formula	theory	interface dipole Δ [eV]
cubic KZnF₃(100) on a c-BN(100) substrate	ML-r²SCAN+rVV10	-1.18
rhombohedral SnSb₂Te₄(0001) on a cubic ZnS(110) substrate	ML-r²SCAN+rVV10	-0.28
tetragonal Ti₅Se₄(110) on a HfO₂(010) (Pbca) substrate	ML-r²SCAN+rVV10	-0.33
cubic Ge(110) on a zinc-blende AlSb(110) substrate	ML-r²SCAN+rVV10	0.42
monoclinic CuNbO₃(021) on a rhombohedral MoS₂(0001) substrate	ML-r²SCAN+rVV10	0.38
orthorhombic La₄O₄Se₃(110) on a SiO₂(110) (I-42d) substrate, lattice match 4	ML-r²SCAN+rVV10	-2.96
orthorhombic YSi(010) on a hexagonal AlN(11-20) substrate, lattice match 2	ML-r²SCAN+rVV10	-1.02
SiC(110) (F-43m) on a monoclinic HfO₂(111) substrate	ML-r²SCAN+rVV10	1.01
orthorhombic HfSi₂(010) on a SiC(111)B (F-43m) substrate	ML-r²SCAN+rVV10	-1.34
cubic PbTiO₃(100) on a rock-salt KH(110) substrate	ML-r²SCAN+rVV10	1.99
monoclinic MgWO₄(010) on a trigonal La₂O₂Se(0001) substrate, lattice match 2	ML-r²SCAN+rVV10	0.54
fcc Ag(111) on a tetragonal Nd₂O₂Te(103) substrate	ML-r²SCAN+rVV10	1.19
WC-type ZrTe(10-10) on a monoclinic ZnWO₄(010) substrate	ML-r²SCAN+rVV10	-0.46
monoclinic ZrSe₃(001) on a tetragonal CdGeAs₂(110) substrate	ML-r²SCAN+rVV10	0.10
cubic NaF(100) on a hexagonal MoSe₂(0001) substrate, lattice match 2	ML-r²SCAN+rVV10	-0.18
cubic RhSi(110) on a rhombohedral MgCN₂(01-12) substrate	ML-r²SCAN+rVV10	1.48
cubic Ca(111) on a cubic CaSe(100) substrate	ML-r²SCAN+rVV10	0.89
P63/mmc Os(0001) on R-3m Ba2NF(10-14)	ML-r²SCAN+rVV10	3.73
B2 VTc(100) on a rhombohedral CuGaO₂(01-12) substrate	ML-r²SCAN+rVV10	-0.27
trigonal SiO₂(01-11) on an orthorhombic LaYO₃(100) substrate	ML-r²SCAN+rVV10	2.58
cubic ScPd₃(110) on a monoclinic Ba₃As₁₄(010) substrate	ML-r²SCAN+rVV10	-0.46
monoclinic Cu₂SiSe₃(010) on a monoclinic SrBi₂O₄(100) substrate	ML-r²SCAN+rVV10	1.79
tetragonal AgTaF₆(110) on a c-BN(110) substrate	ML-r²SCAN+rVV10	-0.10
rock-salt CdO(100) on a monoclinic SrSiO₃(11-1) substrate	ML-r²SCAN+rVV10	-0.22
fcc Pt(111) on a trigonal Ho₂O₂Se(01-11) substrate	ML-r²SCAN+rVV10	1.61
fcc Pt(111) on an orthorhombic CaTiO₃(010) substrate, lattice match 4	ML-r²SCAN+rVV10	1.16
hexagonal BN(0001) on a tetragonal SnO₂(110) substrate, lattice match 3	ML-r²SCAN+rVV10	-0.51
orthorhombic InBr(010) on a trigonal CdAs₂O₆(10-10) substrate	ML-r²SCAN+rVV10	-1.59
trigonal La₂O₂S(0001) on a cubic CdTe(110) substrate	ML-r²SCAN+rVV10	-0.91
tetragonal LuPO₄(100) on a cubic PbSe(100) substrate	ML-r²SCAN+rVV10	0.40
R-3m NaErS2(10-14) on P42/nmc HfO2(101)	ML-r²SCAN+rVV10	-0.44
rhombohedral BaGeF₆(01-12) on a rhombohedral CaPdF₆(01-12) substrate	ML-r²SCAN+rVV10	0.04